Machine-learning estimates for possibly hypothetical materials (not simulated directly):

When S on Sb's site in TbPtSb (space group F-43m) (in the growth that favours it most) is calculated with ML-r2SCAN with HSE06 band edges (remark: further charges may be stable), the energy of defect formation with the Fermi level at the gap centre is 2.31 eV.
When a (100)-oriented surface of YInSc₂O₆ (space group Pmc2₁) is calculated with ML-DFT (r2SCAN), the VBM depth below vacuum is 5.88 eV.
When the β-Al₀.₂₅In₀.₅Ga₁.₂₅O₃/β-Ga₂O₃ interface on β-Al₀.₂₅In₀.₂₅Ga₁.₅O₃(010) is calculated with an ML model of a dielectric-dependent hybrid + SOC (remark: this method failed a lab check), the conduction band offset Ec(second layer) − Ec(first layer) is 0.25 eV.
When MnRh₃Pt₃ (space group R3) is calculated with ML-DFT (r2SCAN), the predicted electronic band gap is 0.00 eV.
We ran ML-hybrid DFT (HSE06) on Y₂NiPdO₆ (space group P2₁/c) and found that its ε_inf is 5.77.
When a-Zr₀.₈₆Si₀.₁Al₀.₀₄O₁.₉₈ is calculated with ML-r2SCAN+rVV10 (remark: a learned potential made the glass), the formation energy per atom (E_form) is -3.58 eV per atom.
When Sm₂SeSF₂ (space group P1̄) is calculated with ML-r2SCAN+rVV10, the shear modulus is 45.4 GPa.
We ran ML-r2SCAN+rVV10 on Zn₂SnSbAsTe (space group P3m1) and found that its predicted electronic band gap is 0.00 eV.
We ran ML-r2SCAN+rVV10 with HSE06 band edges on In(101) on TiO2-ended SrTiO3(001) (cubic perovskite structure) and found that its Schottky barrier height for electrons is 0.10 eV.
We ran ML-DFT (r2SCAN) on TiZnGa₂Bi₃O₁₁ (space group P4̄) (remark: without LO-TO splitting) and found that its ω_max(Γ) is 709 cm^-1.
We ran ML-hybrid DFT (HSE06) on ZnInGaTe₂S₂ (space group C2) and found that its ε_inf is 6.87.
We ran ML-DFT (r2SCAN) on the (11-22) surface of YbZr4InC8 (space group P312) and found that its E_vac − EF is 3.40 eV.
When Pnma Ca2Sn(100) on Fm-3m Na2Te(111) is calculated with ML-r2SCAN+rVV10 with HSE06 band edges, the valence band offset Ev(film) − Ev(substrate) is 2.61 eV.
We ran ML-DFT (r2SCAN) on Sc₂Ta₃Be₃Si₅ (space group P1) and found that its bulk resistivity at room temperature is 30.8 μΩ-cm.
When 2L-Ta₃SeI₇ is calculated with ML-r2SCAN+rVV10 (remark: this method failed a lab check), the W_sep is 0.264 J/m^2.
We ran ML-r2SCAN+rVV10 with HSE06 band edges on Mn at the In position (MnIn) in ordered InAs₀.₈₇₅P₀.₁₂₅ (space group F4̄3m) (under the most favorable growth conditions for the defect) (remark: further charges may be stable) and found that its energy of defect formation with the Fermi level at the gap centre is 0.87 eV.
When Hg2AgBiO4 (space group Fmm2) is calculated with ML-DFT (r2SCAN), the conduction-band effective mass is 0.73 mₑ.
We ran ML-DFT (r2SCAN) on CrPd₂ (space group Pnma) and found that its bulk modulus is 159 GPa.
When a (0001)-oriented surface of Ca₂LaCu₄ (space group R3̄m) is calculated with ML-r2SCAN+rVV10, the E_vac − EF is 2.95 eV.
When the (211) surface of Pb3GeO8 (space group Immm) is calculated with ML-DFT (r2SCAN), the γ_surf is 0.81 J/m^2.
We ran ML-DFT (r2SCAN) on the neutral Lu vacancy (VLu) in SmLuCdTl (space group F4̄3m) (Lu-rich limit) and found that its E_f is 1.04 eV.
When a-Sn₀.₄₉Ge₀.₃Si₀.₂₁O₂ is calculated with ML-r2SCAN+rVV10 (remark: a learned potential made the glass), the density is 4.85 g/cm3.
When SrRuF6 (space group P-1) is calculated with ML-DFT (r2SCAN), the bulk modulus is 49.5 GPa.
When Al₅Pd (space group Pmmn) is calculated with ML-DFT (r2SCAN), the enthalpy of formation is -0.25 eV per atom.
When a (0001)-oriented surface of Cu₃Mn₃Te₈ (space group R3̄m) is calculated with ML-RPBE, the RPBE adsorption energy of H is 0.46 eV.
When Re(0001) on BN(0001) (layered boron nitride structure) is calculated with ML-r2SCAN+rVV10 with HSE06 band edges, the Schottky barrier height for electrons is 2.82 eV.
When Sr₂GaP₅S₁₄O₄ (space group C222₁) is calculated with ML-r2SCANh, the low-frequency dielectric constant is 6.9.
When Ba2NiMg4 (space group I4/mmm) is calculated with ML-DFT (r2SCAN), the predicted electronic band gap is 0.00 eV.
We ran ML-RPBE on a (0001)-oriented surface of Ni₂Ir (space group P3̄m1) and found that its RPBE adsorption energy of N is -0.03 eV.
We ran ML-r2SCAN+rVV10 on magnesium selenide (MgSe) (space group P6₃/mmc) and found that its isotope-pure κph at T = 300 K, averaged over directions (BTE, r2SCAN) is 5.9 W/m-K.
When Nb vacancy (V_Nb) diffusion in CeNb₄ (space group P4/mbm) (path: the easiest) is calculated with ML-r2SCAN on a learned potential's paths, the migration barrier Em is 0.55 eV.
When amorphous SiO2/HfO2 with an oxide layer of 75% Mo and 25% U is calculated with ML-DFT (r2SCAN) (remark: a learned potential made the glass; this method failed a lab check; the HfO2 is largely crystalline), the threshold voltage shift ΔVth is -0.240 V.